Properties predicted by machine learning (not first-principles results)

* Be₃PoSe₂ (space group P3m1, trigonal): ML-r2SCAN+rVV10, quasi-harmonic to first order mean linear thermal expansion at 300 K by r2SCAN 8 10⁻⁶/K
* Ti₃Ge₂C₃O₁₆ (space group P2₁, monoclinic): ML-r2SCAN, quasi-harmonic to first order mean linear thermal expansion at 300 K by r2SCAN 5 10⁻⁶/K
* Na2LaYO4 (space group P2/m): ML-r2SCAN, quasi-harmonic to first order mean linear thermal expansion at 300 K by r2SCAN 15 10⁻⁶/K
* CaPd₃Si₂ (space group Imma, orthorhombic): ML-r2SCAN mean linear thermal expansion at 300 K 12 ppm/K